Values estimated by a neural network for possibly hypothetical materials:

Compound  Space group  System  Method  Remark  Result
AcIr2Mg4  P42/mnm  (001) surface  ML-r2SCAN  -  γ_surf 1.0 J/m2
cubic Ca3Hg  Pm-3m, No. 221  (100) slab  ML-r2SCAN  -  workfunction 2.7 eV
trigonal Sr9C28O6  P312, No. 149  (10-10) slab  ML-r2SCAN  -  workfunction 2.8 eV
rhombohedral CsNi2SiAsO7  R-3, No. 148  -  ML-HSE06  -  predicted bandgap 4.9 eV
tetragonal ScNb4Ru5  P4/mmm, No. 123  -  ML-r2SCAN  -  predicted bandgap 0.0 eV
cubic Cs2KAlCl6  Fm-3m, No. 225  -  ML-HSE06  -  predicted bandgap 6.2 eV
ScPd2Ga/c-BN(001)  -  -  ML-r2SCAN with HSE06 band edges  this method failed a lab check  φ_Bn 3.1 eV
Pm3Pd20P6  Fm-3m  -  ML-r2SCAN, quasi-harmonic to first order  -  mean linear thermal expansion coefficient at 300 K from r2SCAN 14 ppm/°C
trigonal KBiCdCl6  P-31c, No. 163  -  ML-r2SCAN+rVV10  -  electron effective mass 1.9 m0
triclinic Cu4P3Se4  P-1, No. 2  (011) slab, from the bulk band edges  ML-HSE06  -  ionization potential 5.5 eV
tetragonal RbK2Cd2Cl7  I4/mmm, No. 139  -  ML-r2SCAN+rVV10  -  electron effective mass 0.5 m0
Fe2As on AlN(10-10)  -  -  ML-r2SCAN with HSE06 band edges  this method failed a lab check  φ_Bn 2.7 eV